Estimates for ideal, clean interfaces

Calculations on a Pb (111)/orthorhombic perovskite-type LaInO3 (010) stack with surrogate r²SCAN+rVV10 (remark: this method failed a lab check: a work of adhesion's change between two substrates) yield an interfacial cleavage energy of 1.76 J/m2. With surrogate r²SCAN+rVV10, we obtain for the hexagonal V2AlC (0001)/orthorhombic ZrPtGe (100) interface a work of separation (WoS) of 4.04 J/m2.